1. cubic ZnCuBi [F-43m]: ML-r²SCAN average linear thermal expansion coefficient at 300 K 20.8 ppm/°C
2. monoclinic Bi$_{2}$PdZrO$_{6}$ [C2], Zr-site Nb ($\mathrm{Nb_{Zr}}$), growth conditions giving the lowest defect formation energy: ML-r2SCAN with HSE06 band edges (remark: further charges may be stable) formation energy for E$_{F}$ in the middle of the band gap 0.58 eV
3. a-Dy$_{0.7}$Ba$_{0.3}$O$_{1.35}$ on GaN: ML-r2SCAN with hybrid band edges (remark: a learned potential made the glass; this method failed a lab check; 4f levels left out) conduction-edge offset (Dy$_{0.7}$Ba$_{0.3}$O$_{1.35}$ relative to GaN) 1.32 eV
4. orthorhombic Mg$_{2}$InPN$_{4}$ [Pmn2$_{1}$]: ML-r²SCAN ε(0) 9.1
5. GdTmFeGe2 [Pmmm], (111) surface: ML-r²SCAN vacuum work function 3.68 eV
6. triclinic ordered Mg$_{0.5}$Zn$_{0.125}$Hg$_{0.375}$Se [P1], Hg–Mg antisite pair, charge: 0: ML-r²SCAN energy cost of swapping two nearby atoms -0.04 eV
7. Mg5CdO6 [C2/m]: ML-r2SCAN, averaged at 300 K, over all directions ⟨m$_{h}$*⟩ 1.43 m0
8. amorphous As14Ge59Pb27: ML-r²SCAN (remark: a learned potential made the glass) total dielectric constant (electronic + ionic) 28.8
9. triclinic BaPd(TeO$_{4}$)$_{2}$ [P1]: ML-r²SCAN high-frequency dielectric constant ε$_{∞}$ 4.32
10. orthorhombic CuSbS$_{2}$(001) grown on hexagonal MoS$_{2}$(0001): ML-r2SCAN+rVV10 (remark: this method failed a lab check) work of interfacial separation 0.31 J m⁻²
11. monoclinic Ni$_{3}$PtGe$_{4}$ [P2$_{1}$/m]: ML-r²SCAN average linear thermal expansion coefficient at 300 K 12.0 ppm/°C
12. orthorhombic Sr$_{3}$AlP$_{3}$ [Pnma]: ML-r2SCAN+rVV10 elastic shear modulus 30.3 GPa
13. orthorhombic GdNbSiN$_{4}$ [Cmcm]: ML-r²SCAN estimated E$_{gap}$ 0.17 eV
14. amorphous Si$_{0.53}$Y$_{0.32}$Ta$_{0.15}$O$_{1.06}$N$_{0.57}$: ML-r²SCAN (remark: a learned potential made the glass) estimated bandgap energy with band tails included 2.95 eV
15. CuS$_3$SnY [Ama2, no. 40]: ML-r2SCAN and r2SCAN+rVV10 high-frequency dielectric constant ε$_{∞}$ 8.5
16. monoclinic CuCrO$_{4}$(100) slab [P2$_{1}$/m]: ML-r2SCAN+U+rVV10 ionization energy 8.20 eV
17. tetragonal Li$_{2}$HfB$_{2}$SeO$_{8}$ [P4/mbm]: ML-r²SCAN high-frequency dielectric constant ε$_{∞}$ (r2SCAN) 3.58
18. Li5GaO4 [Pbca]: ML-DD-r2SCANH estimated E$_{gap}$ 7.95 eV
19. amorphous Ta$_{2}$O$_{5}$–GeO$_{2}$–HfO$_{2}$ (36.1 mol% Ta$_{2}$O$_{5}$, 40.8 mol% GeO$_{2}$, 23.1 mol% HfO$_{2}$): ML-r²SCAN (remark: a learned potential made the glass) total dielectric constant (electronic + ionic) 13.6
20. monoclinic Na$_{3}$In$_{2}$(VO$_{4}$)$_{3}$(010) slab [C2/c], from the bulk band edges: ML-HSE06 ionization energy 8.02 eV
21. orthorhombic YInO$_{3}$ [Pnma], Cu at an interstitial site ($\mathrm{Cu_{i}}$): an ML model of the study of a defect (r2SCAN, against HSE06's band edges) (remark: further charges may be stable) defect formation enthalpy at mid-gap E$_{F}$ under the growth conditions most favourable to the defect 2.58 eV
22. monoclinic Sn$_{5}$O$_{7}$ [C2/m]: ML-r2SCAN+U bulk elastic modulus 42.6 GPa
23. amorphous BaO–SiO$_{2}$–B$_{2}$O$_{3}$ (46.5 mol% BaO, 45.4 mol% SiO$_{2}$, 8.1 mol% B$_{2}$O$_{3}$): ML-r2SCAN+rVV10 (remark: a learned potential made the glass) modulus of elasticity 47.4 GPa
24. triclinic SrMnAs$_{2}$O$_{7}$(112) slab [P-1], from the bulk band edges: ML-r2SCAN+U ionization energy 6.65 eV
25. tetragonal ordered Hg$_{0.2}$Cd$_{0.8}$O(210) slab [I-4]: ML-r2SCAN+rVV10 ionization energy 5.82 eV
26. orthorhombic CaZn$_{2}$ [Imma], neutral Ca vacancy ($\mathrm{V_{Ca}}$), under calcium-rich conditions: ML-r²SCAN formation enthalpy 2.23 eV
27. Cr$_{3}$W electrode on a-HfO$_{2}$: ML-r²SCAN (remark: a learned potential made the glass) unrelaxed interfacial separation energy per unit area 3.09 J m⁻²
28. cubic Cu$_{3}$Zn$_{3}$Se$_{2}$O$_{12}$ [I2$_{1}$3]: ML-HSE06 estimated E$_{gap}$ 3.35 eV
29. orthorhombic Ba$_{2}$YGaO$_{5}$(121) slab [Imma]: ML-r²SCAN E$_{surf}$ 1.14 J m⁻²
30. monoclinic ordered Mg$_{0.75}$Hg$_{0.25}$S [C2/c]: ML-r²SCAN r2SCAN-BTE orientationally averaged lattice thermal conductivity at 300 K in the isotopically pure limit 2.35 W m-1 K-1
31. Nb3Te on InAlP2(110): ML-r2SCAN with HSE06 band edges (remark: this method failed a lab check) n-type barrier height 1.03 eV
32. amorphous MgO–Lu$_{2}$O$_{3}$–Al$_{2}$O$_{3}$ (76.5 mol% MgO, 17.3 mol% Lu$_{2}$O$_{3}$, 6.2 mol% Al$_{2}$O$_{3}$): ML-r2SCAN+rVV10 (remark: a learned potential made the glass) modulus of elasticity 124 GPa